{"formula": "Ti6RuTe2", "sg": "P-62m", "case": "(11-21) surface", "xc": "ML-PBEsol", "γ_surf [J m-2]": 1.50}
{"formula": "CaHf2Si2N2", "sg": "P21/m", "xc": "ML-r2SCAN", "room-temperature resistivity [μΩ-cm]": 28.2}
{"formula": "Mg2ScCr2FeO8", "sg": "P1", "xc": "ML-HSE06", "estimated band gap [eV]": 2.99}
{"formula": "CaP2SrSe4", "sg": "I222", "xc": "ML-r²SCAN and r²SCAN+rVV10", "static dielectric constant ε0": 13.9}
{"formula": "a-Si41As31Ta16Ge12", "xc": "ML-r²SCAN+rVV10", "remark": "a learned potential made the glass", "formation energy per atom [eV/atom]": 0.02}
{"formula": "NbNi3O6", "sg": "Pbcn", "xc": "ML-r²SCAN+U", "incompressibility [GPa]": 179}
{"formula": "CaAuZnGe2", "sg": "C2/m", "xc": "ML-r²SCAN, quasi-harmonic to first order", "αV/3 at 300 K (r2SCAN) [10⁻⁶/K]": 17.3}
{"formula": "a-SrO-Al2O3 (molar ratio 79.5:20.5)", "xc": "ML-r²SCAN+rVV10", "remark": "a learned potential made the glass", "mass per unit volume [g/cc]": 4.08}
{"formula": "amorphous Hf75Ti18Zr5Si2 oxide", "xc": "ML-r²SCAN+rVV10", "remark": "a learned potential made the glass", "formation energy per atom [eV/atom]": -3.65}
{"formula": "SbSiSe3", "sg": "R-3", "xc": "ML-HSE06+D3", "estimated band gap [eV]": 0.99}
{"formula": "Pd2Ni5Ga3Ba5", "sg": "F-43m", "xc": "ML-r²SCAN+rVV10", "shear modulus of elasticity [GPa]": 17.4}
{"formula": "Cu3K2P4O12F4", "sg": "P21/c", "xc": "ML-r2SCAN", "effective mass of a hole (m*h) [m_0]": 7.8}
{"formula": "CuC6O4N8H4 (1 1 1) surface", "sg": "P-1", "case": "from the bulk band edges", "xc": "ML-HSE06", "ionisation energy [eV]": 7.85}
{"formula": "Mg", "sg": "P63/mmc", "case": "dilute limit of Ca doping", "xc": "ML-r2SCAN", "dissolution energy from the elemental solute [eV]": 0.21}
{"formula": "a-Dy2Zn2O5/4H-SiC", "xc": "ML-r²SCAN with hybrid band edges", "remark": "a learned potential made the glass; this method failed a lab check; 4f levels left out", "electron barrier height [eV]": -0.93}
{"formula": "BaZnF4(010) (Cmc21) on BiScO3(010) (Cc)", "xc": "ML-r²SCAN+rVV10", "remark": "this method failed a lab check", "work of separation [J m-2]": 0.78}
{"formula": "In5RhU (0 0 1) surface", "sg": "P4/mmm", "xc": "ML-r2SCAN", "work function φ [eV]": 3.94}
{"formula": "amorphous Co79B9Te4Ta8", "xc": "ML-r2SCAN", "remark": "a learned potential made the glass; the modulus is about 15% above a fully relaxed glass's", "Young's modulus [GPa]": 151}
{"formula": "Hf in Ag at 750 K", "xc": "ML-r2SCAN", "GB segregation free energy [eV]": -0.08}
{"formula": "VIr2O7", "sg": "C2/c", "xc": "ML-r2SCAN", "Drude plasma frequency [eV]": 1.72}
{"formula": "Rh6CoMo5", "sg": "Immm", "xc": "ML-r2SCAN", "Drude plasma frequency [eV]": 4.10}
{"formula": "SrSnO3/LaScO3 on Ba0.5Pb0.5Hf0.75Sn0.25O3(001)", "xc": "an ML model of a dielectric-dependent hybrid+SOC", "remark": "this method failed a lab check", "conduction band offset (LaScO3 relative to SrSnO3) [eV]": 2.61}
{"formula": "amorphous Zr33Se39S28", "xc": "ML-r²SCAN+rVV10", "remark": "a learned potential made the glass", "Young's modulus [GPa]": 47.6}
{"formula": "a-Al2O3-Ta2O5-Ga2O3-Y2O3 (molar ratio 47:35:12:6)", "xc": "ML-r2SCAN", "remark": "a learned potential made the glass", "estimated bandgap with tail states [eV]": 3.88}